Pd2Ga3Au3 (Immm) by ML-r²SCAN => absorption of a small sphere in water (700 to 1350 nm) 3.5 μm²/μm³
ZrCu4Zn (Pmmm) by ML-r²SCAN => absorption of a small sphere in water (700 to 1350 nm) 3.5 μm²/μm³